# A fitted model's guesses (not simulated directly)

formula & symmetry & theory & remark & result \\
\hline
NaAg3Rh2C2O4F12 & Fdd2 & ML-r2SCANh & - & formation energy -1.7 eV/atom \\
V-terminated V$_3$Si(001) with a Pd(111) overlayer & - & ML-r2SCAN+rVV10 & this method failed a lab check & work of separation 4.8 J/m² \\